Estimated by a model fitted to DFT

Crystal & Theory & Remark & Work of separation [J/m²] \\
\hline
Ti$_{3}$AlC$_{2}$(0001) on top of K$_{3}$P(10$\bar{1}$0) & ML-r2SCAN+rVV10 & this method failed a lab check: work of separation & 0.61 \\